Surrogate-model predictions

When substitutional Be on the Si sublattice paired with interstitial K in 4H-SiC is calculated with ML-estimated HSE06, the charge-neutral pair binding energy is 3.97 eV.
We ran ML-HSE06 on the nearest-neighbour pair of a vacancy on the Hf sublattice and a single Hf vacancy in polar orthorhombic HfO2 (Pca21) and found that its charge-neutral pair binding energy is 1.51 eV.